AlBaPt5Si2 (No. 31) by ML-DFT (r2SCAN) => formation energy from the elements -0.91 eV per atom
N4ZnZr6 (No. 194) by ML-DFT (r2SCAN) => formation energy from the elements -1.46 eV per atom
Nb3RuTe (No. 63) by ML-DFT (r2SCAN) => formation energy from the elements -0.21 eV per atom
BiClF7Ta (No. 2) by ML-HSEsol => formation energy from the elements -2.88 eV per atom
MgTiO3 (C2/c) by ML-DFT (r2SCAN) => formation energy from the elements -3.21 eV per atom
Co2Ge3Tb4 (No. 10) by ML-DFT (r2SCAN) => formation energy from the elements -0.72 eV per atom
Ir2Ni3Rh3 (No. 12) by ML-DFT (r2SCAN) => formation energy from the elements 0.03 eV per atom
GeMgS4Zn (No. 82) by ML-r2SCAN+rVV10 => formation energy from the elements -0.91 eV per atom